Task: estimate the ML-r2SCAN meta-GGA result for a tetragonal Fe3Ta(101) slab (I4/mmm).
Answer: vacuum work function 4.14 eV